Task: estimate the ML-r2SCAN result for orthorhombic Ag$_8$Ba$_3$Ga$_3$ (No. 71).
Answer: volume-normalised absorption cross-section of a small spherical particle in water over 700–1350 nm 5.31 μm²/μm³

Task: estimate the ML-r2SCAN result for orthorhombic NTh$_2$ (No. 65).
Answer: volume-normalised absorption cross-section of a small spherical particle in water over 700–1350 nm 3.83 μm²/μm³

Task: estimate the ML-r2SCAN result for tetragonal N$_5$Nb$_2$ScZn (No. 123).
Answer: volume-normalised absorption cross-section of a small spherical particle in water over 700–1350 nm 5.41 μm²/μm³

Q: What does ML-r2SCAN give for Sc4As3O (Cmmm)?
A: The volume-normalised absorption cross-section of a small spherical particle in water over 700–1350 nm is 7.87 μm²/μm³.

Q: What does ML-r²SCAN+rVV10 give for monoclinic As$_2$Ce$_6$SbTe$_3$ (No. 12)?
A: The volume-normalised absorption cross-section of a small spherical particle in water over 700–1350 nm is 7.29 μm²/μm³.

Task: estimate the ML-r2SCAN result for tetragonal Mn$_2$PZn (No. 123).
Answer: volume-normalised absorption cross-section of a small spherical particle in water over 700–1350 nm 5.03 μm²/μm³

Q: What does ML-r²SCAN+rVV10 give for Ti3Ru3As2P (I4/m)?
A: The volume-normalised absorption cross-section of a small spherical particle in water over 700–1350 nm is 3.84 μm²/μm³.

Q: What does ML-r2SCAN give for tetragonal Al$_4$Ge$_4$Sc$_3$ (No. 118)?
A: The volume-normalised absorption cross-section of a small spherical particle in water over 700–1350 nm is 3.77 μm²/μm³.

Q: What does ML-r2SCAN give for CaAuZn2In (Imm2)?
A: The volume-normalised absorption cross-section of a small spherical particle in water over 700–1350 nm is 4.06 μm²/μm³.

Q: What does ML-r2SCAN give for cubic CoIrMnSi (No. 216)?
A: The volume-normalised absorption cross-section of a small spherical particle in water over 700–1350 nm is 8.05 μm²/μm³.

Q: What does ML-r2SCAN give for monoclinic Cu$_3$La$_4$Rh (No. 12)?
A: The volume-normalised absorption cross-section of a small spherical particle in water over 700–1350 nm is 5.41 μm²/μm³.

Task: estimate the ML-r²SCAN+rVV10 result for rhombohedral CaLa$_4$Sc$_3$Se$_8$ (No. 166).
Answer: volume-normalised absorption cross-section of a small spherical particle in water over 700–1350 nm 19.7 μm²/μm³

Task: estimate the ML-r2SCAN result for orthorhombic Au$_8$B$_{12}$Pt$_2$SrW$_2$ (No. 63).
Answer: volume-normalised absorption cross-section of a small spherical particle in water over 700–1350 nm 4.73 μm²/μm³

Task: estimate the ML-r2SCAN result for monoclinic AlGa$_2$Ir$_6$Sr$_6$ (No. 15).
Answer: volume-normalised absorption cross-section of a small spherical particle in water over 700–1350 nm 5.84 μm²/μm³

Q: What does ML-r2SCAN give for orthorhombic OPTi (No. 71)?
A: The volume-normalised absorption cross-section of a small spherical particle in water over 700–1350 nm is 4.26 μm²/μm³.

Task: estimate the ML-r2SCAN result for tetragonal Pd$_2$SnZn$_4$Zr (No. 123).
Answer: volume-normalised absorption cross-section of a small spherical particle in water over 700–1350 nm 4.89 μm²/μm³